A fitted model's guesses

ML-r²SCAN predicts that amorphous Mg41B26Al23Si10 (remark: a learned potential made the glass; the modulus is about 15% above a fully relaxed glass's) has a Young's modulus of 79 GPa.
ML-r2SCAN+rVV10 with HSE06 band edges gives Fm-3m MgO(100) on P43212 ZnP2(001) a VBO (MgO − ZnP2) of -1.95 eV.
ML-r²SCAN predicts that Bi5 K1 O18 Ta4 (Cm, No. 8) has an estimated band-gap energy of 3.28 eV.
ML-r²SCAN gives the c-BN(110)–Nb3Te interface an interface energy per unit area of 3.30 J/m2.
ML-r²SCAN gives a (0001)-oriented surface of ordered Zr0.25Ti0.75C (R-3m, No. 166) an E_surf of 3.39 J/m2.
ML-r²SCAN predicts that one niobium and one aluminum atom with their lattice sites swapped in Al3 Nb2 (I4/m, No. 87) (charge: 0) has an antisite pair formation energy (nearby sites) of 1.97 eV.
ML-r2SCAN+rVV10 gives a-B0.56Ca0.44O1.28 (remark: a learned potential made the glass) a density of 2.67 g/cm^3.
ML-r2SCAN+rVV10 predicts that Br8 Hg3 Tl2 (C2/m, No. 12) has a hole effective mass mh* of 1.62 m₀.